{"compound": "aluminum strontium oxide Al₂Sr₃O₉", "space_group": "P1̄", "method": "ML-r2SCAN", "modulus of rigidity (G) [GPa]": 41}